None of the values below was calculated or measured; each is a machine-learned estimate of what the named method would yield. Some random noise has been added.

If you need the defect binding energy (pair and separate parts all uncharged, positive means bound) for the Au adatom next to the P_Te substitutional defect in monolayer MoTe2, ML-HSE06 gives about 1.8 eV.
The ML-HSE06 result for the defect-pair binding energy (all species neutral, positive for attraction) of the product of one Mo atom in an interstitial position falling into a vacant N site in wurtzite GaN is about 3.4 eV.
The entry for the Si-on-W substitution next to the As_S substitutional defect in monolayer WS2 records the ML-HSE06 complex binding energy (sum of the two neutral formation energies minus that of the neutral pair) as about 0.8 eV.
Q: What is the ML-HSE06 defect-pair binding energy (all species neutral, positive for attraction) for substitutional In on the Ge site immediately neighbouring an interstitial Cu atom in quartz-type GeO2? A: 4.7 eV.
What does ML-HSE06 give for the pair stabilization energy (energy saved by combining two neutral defects into a neutral complex) of Si at a site normally held by Sb paired with an interstitial Cl atom at nearest-neighbour distance in zinc-blende GaSb? 1.2 eV.
For the nearest-neighbour configuration of Hf at a site normally held by W and Bi at a site normally held by Se in bulk 2H-WSe2, the neutral-pair binding energy expected from ML-HSE06 is about 0.4 eV.
Going by ML-HSE06, the pairing energy (isolated neutral defects minus neutral pair, positive if bound) for Ca substituting for Hf and Ag on the Hf sublattice in adjacent positions in the HfZrO4 (Pc) lattice should be about 0.5 eV.
The ML-HSE06 number for the binding energy of F at a site normally held by O with N substituting for O as its nearest neighbour in litharge-type SnO (remark: all defects neutral) is 0.6 eV.
Property: complex binding energy (sum of the two neutral formation energies minus that of the neutral pair); system: Bi occupying one C site as a nearest neighbour of a vacancy on the C sublattice in C; ML-HSE06 value: 10.93 eV.
The short answer is that the ML-HSE06 binding energy (cost of moving the two defects far apart, all species neutral) for a vacancy on the P sublattice and As substituting for P on neighbouring sites in InP is 0.5 eV.
The ML-HSE06 data give the pair binding energy for rutile TiO2 containing Sn substituting for Ti and a single Li atom replacing Ti as nearest neighbours (remark: all defects neutral) as about 0.1 eV.
Within ML-HSE06, the pairwise binding energy for substitutional Hf on the W site and the As_S substitutional defect on neighbouring sites in WS2 (P63/mmc) (remark: all defects neutral) comes to -0.08 eV.
Modelling H on the Te sublattice immediately neighbouring a single Ni interstitial in zinc-blende ZnTe with ML-HSE06, one finds that the pairing energy (isolated neutral defects minus neutral pair, positive if bound) is 1.96 eV.
The table lists the ML-HSE06 binding energy (neutral pair relative to its separate neutral parts, positive if bound) for the Pt-on-Zr substitution in the first coordination shell of a single Ti interstitial in ZrO2 as 6.6 eV.
Within the ML-HSE06 approximation, the pair binding energy for a complex of Te at a site normally held by O and an interstitial Ni atom at nearest-neighbour separation in ZrO2 (P21/c) (remark: all defects neutral) takes the value about -0.3 eV.
The binding energy (separated minus paired, all defects neutral) that ML-HSE06 assigns to one P atom in place of a host O atom with one Cr atom in an interstitial position as its nearest neighbour in wurtzite BeO is 7.04 eV.
In the case of the 1NN complex of one Cl atom in an interstitial position with Mn occupying one Al site in wurtzite AlN, the pair binding energy (energy of the isolated neutral defects minus that of the neutral pair) from ML-HSE06 is 1.1 eV.
